# A fitted model's guesses for known or invented materials

- FeRu$_3$/a-ZrO$_2$ interface: ML-r²SCAN (remark: a learned potential made the glass) unrelaxed W$_{ad}$ 2.1 J m⁻²
- α-dicalcium silicate [P$\bar{3}$m1, no. 164]: ML-r²SCAN electron effective mass 0.5 mₑ
- glassy 95BaO-5TiO$_2$ (mol%): ML-r²SCAN (remark: a learned potential made the glass) ε(0) 18
- orthorhombic SrNiAl$_4$ [Pmma, no. 51]: ML-r²SCAN bulk modulus B 68 GPa
- triclinic Mg$_3$SnB$_2$Pt [P1, no. 1], Sn and B on each other's sites, charge: 0: ML-r²SCAN antisite pair formation energy (nearby sites) 2.6 eV
- amorphous Ga85Ag15 oxide: ML-r²SCAN+rVV10 (remark: a learned potential made the glass) tensile modulus 102 GPa
- triclinic CuIn$_{24}$As$_7$Te$_{24}$ [P1, no. 1]: ML-HSE estimated band gap 0.6 eV
- Ca6P3S [P4/ncc]: ML-r²SCAN+rVV10 E$_f$ -1.4 eV per atom